Properties predicted by machine learning (not calculations)

ML-r2SCAN+rVV10 predicts that C10H24N2NiO6 (C2) has an effective mass of holes of 12 m_0. ML-DFT (r2SCAN) predicts that the neutral V_Zn defect in YRu2Zn20 (Fd-3m, no. 227) (zinc chemical potential at its upper limit) has a formation energy E_f of 0.9 eV.